Estimates from a network trained on simulations (not first-principles results).

Cu4O4Sn (space group P-6) by ML-hybrid DFT (HSE06) => estimated band gap 0.8 eV
Mg15PoS14 (space group F222) by ML-hybrid DFT (HSE06) => estimated band gap 2.7 eV
Ba2BiO5Sr (space group Cmc21) by ML-hybrid DFT (HSE06) => estimated band gap 0.0 eV
AlRuTi (space group P63/mmc) by ML-hybrid DFT (HSE06) => estimated band gap 0.0 eV
HfN6Zn3Zr2 (space group C2/m) by ML-hybrid DFT (HSE06) => estimated band gap 2.7 eV
F6GaK2Rb (space group Fm-3m) by ML-hybrid DFT (HSE06) => estimated band gap 8.2 eV
ClH12NOS14 (space group Pc) by ML-hybrid DFT (HSE06) => estimated band gap 3.7 eV
magnesium hydroxyfluoride (space group P21) by ML-hybrid DFT (HSE06) => estimated band gap 6.9 eV
Gd6O12Te (space group R-3) by ML-hybrid DFT (HSE06) => estimated band gap 4.6 eV
GaO6ScTiZn (space group P2/m) by ML-hybrid DFT (HSE06) => estimated band gap 4.4 eV
K4SnSiSe6 (space group P1) by ML-hybrid DFT (HSE06) => estimated band gap 2.9 eV
MgInCr2O8 (space group I-4m2) by ML-hybrid DFT (HSE06) => estimated band gap 1.4 eV
MnNi15S3Ti2 (space group Fm-3m) by ML-hybrid DFT (HSE06) => estimated band gap 0.0 eV
CaH18Ni3Sr5 (space group Imm2) by ML-hybrid DFT (HSE06) => estimated band gap 1.2 eV
As2K8Te (space group Imm2) by ML-hybrid DFT (HSE06) => estimated band gap 1.1 eV
La4Mn3Sb8 (space group P-4m2) by ML-hybrid DFT (HSE06) => estimated band gap 0.0 eV
TlInO2 (space group Ima2) by ML-PBE0 => estimated band gap 3.2 eV
Ca2ScSbO6 (space group P21/c) by ML-hybrid DFT (HSE06) => estimated band gap 5.8 eV
Sr2TmGaSe5 (space group Cmc21) by ML-hybrid DFT (HSE06) (remark: 4f levels left out) => estimated band gap 2.1 eV
Ba6CaCd3Ge4N12 (space group P1) by ML-hybrid DFT (HSE06) => estimated band gap 2.5 eV
B4H4N8 (space group P21/c) by ML-DD-r²SCANH => estimated band gap 6.6 eV
B8MgO16Sr3 (space group P2) by ML-G0W0 with spin-orbit coupling => estimated band gap 8.4 eV
AgCaF8NaZr (space group Pm) by ML-hybrid DFT (HSE06) => estimated band gap 5.4 eV
Cd2Cl9NaRb3 (space group P-3m1) by ML-hybrid DFT (HSE06) => estimated band gap 0.0 eV